At the ML-r²SCAN+U level, U2SnO5 (space group C2/c) shows a bulk over shear modulus of 2.0.